ML-r2SCAN with HSE06's shift predicts that Si-Mg-B-O glass (cation ratio Si:Mg:B = 47:43:10) (remark: a learned potential made the glass; this method failed a lab check) has a predicted optical band gap E_g from the Tauc plot of 6.08 eV.
ML-r²SCAN gives the (001) surface of YCu2Ge2 (I4/mmm) a γ_surf of 1.50 J m⁻².
ML-r²SCAN gives a ZrLa electrode on a-HfO2 (remark: a learned potential made the glass; this method failed a lab check) a metal gate effective work function of 3.31 eV.
ML-r2SCAN+rVV10 with HSE06 band edges predicts that a cubic FeRh(110) contact to cubic CdS(110) (remark: this method failed a lab check) has an n-type Schottky barrier of -0.13 eV.
ML-r2SCAN+rVV10 gives monolayer PbI2/Y(0001) a W_ad (unrelaxed) of 3.15 J m⁻².
ML-HSE06 predicts that a (110) slab of Na2BaCl4 (No. 62) (from the bulk band edges) has a valence band maximum below the vacuum level of 8.05 eV.
ML-r²SCAN predicts that (La0.51Al0.49)2O3 glass (remark: a learned potential made the glass) has a static dielectric constant of 17.3.
an ML model of a dielectric-dependent hybrid + SOC predicts that BiAl0.75Sc0.25O3/K0.5Ag0.5Ta0.5Sb0.5O3 on CaHfO3(001) (remark: this method failed a lab check) has a VBM of BiAl0.75Sc0.25O3 relative to K0.5Ag0.5Ta0.5Sb0.5O3 of 0.67 eV.
ML-r²SCAN gives a (100) slab of Pd3Mg (No. 141) a work function φ of 4.56 eV.
ML-r2SCAN with hybrid band edges gives amorphous Ti0.7Ta0.3O2.15 on SiGe (remark: a learned potential made the glass; this method failed a lab check) an electron tunneling barrier of 0.60 eV.
ML-r²SCAN predicts that a (001) slab of ZrPtP (No. 62) has a work function φ of 4.40 eV.
ML-r²SCAN gives the (001) surface of TaCu2Pt6W (C2/c) a work function φ of 5.06 eV.
ML-HSE06 gives Cl on O's site in Tl2TeOF4 (Cmcm) (remark: further charges may be stable) a (+1/0) donor level above the valence band of 2.66 eV.
ML-r2SCAN+rVV10 predicts that hexagonal Hf5Si3(0001) grown on full-Heusler Co2MnAl(111) (remark: this method failed a lab check) has a work of separation W_sep of 5.02 J m⁻².
ML-PBEsol gives a (301) slab of Sc5PtSi2 (No. 140) a γ_surf of 1.52 J m⁻².
ML-r²SCAN predicts that Ca2Eu2ReRh (No. 200) has a ΔH_f of -0.08 eV/atom.
ML-r²SCAN predicts that a dilute Si dopant in Sc (scandium) (No. 229) has an E_sol relative to the pure solute element of -1.39 eV.
ML-r2SCAN+rVV10 gives Re2H4O2 (No. 14) (remark: without LO-TO splitting) a highest Γ-point phonon frequency of 2614 cm^-1.
ML-r2SCAN with HSE06 band edges gives a NbPt2 contact on AlGaAs2(001) (remark: this method failed a lab check) an n-type Schottky barrier of 0.92 eV.
ML-r²SCAN gives Pu2Mg11Cr3N16 (No. 14) a clamped-ion permittivity ε_∞ computed with the r2SCAN functional of 7.27.
ML-r2SCAN+rVV10 predicts that the Po_Be–Be_Po double antisite in Zn2Be8PoTe9 (No. 6) (charge: 0) has a formation energy of a pair of neighbouring anti-site defects of 4.34 eV.
ML-PBEsol gives Ca5Rh2Sn (No. 140) an incompressibility of 43.4 GPa.
ML-r²SCAN predicts that Gd(SeO4)F (Pnma) (remark: without LO-TO splitting) has a highest Γ-point phonon frequency of 975 cm^-1.
ML-r2SCAN+rVV10 predicts that Rb2ZnGeBr6 (No. 148) has a m_e* of 0.34 mₑ.